Estimates, from a fitted model

# ML-estimated total thermal conductivity [W/(m K)]
Li₃BAs₂: 4.9
Na₀.₈InAg₀.₂S₂O₈: 2.2
Sr₃As₈O₂₃: 5.5
Sc₁.₇₄Tm₀.₂₆Si₂O₇: 6.0
Ge₃B₄O₁₂: 9
ZrMg₃Ge₇Co: 13
CeOIrSe₂ [P4/nmm, tetragonal]: 2.0
Rb₄As₉S₉ [P-1, triclinic]: 0.9
Ca₄GeO₆: 3.1
LiScF₄ (lithium scandium tetrafluoride): 5.3
MgCuSe₃: 2.0
HfHg₁₂: 11
BaZn₅Sb₄: 1.4
RbBiSeO: 0.72
Na₄Ti₃S₁₄: 1.5
InSb₀.₈₁As₀.₁₉: 5.6
CaFe3CuB3F19: 1.9
CsNa₂I₃: 0.67
K3YSb2: 1.1
Mg₂Ge₀.₂₂Si₀.₇₈: 4.1
RbBiTe2 [Fm-3m]: 0.65
VZnS₂: 3.7
Rb₂TiZn₂TeO₈: 1.3
LiY₀.₉₁Lu₀.₀₉F₄: 5.0
Na₂ZrTeO₆: 3.7
SrPPt: 11
Ba₃MgMnNb₂O₁₀: 2.1
Cs₀.₉₉K₀.₀₁Ag₂I₃: 0.14
LiPb₂Cl₅: 0.52
Fe12Co7Dy2: 23
Sc₁.₈₄Fe₀.₁₆O₃: 7.6
MnAsSe₃: 3.4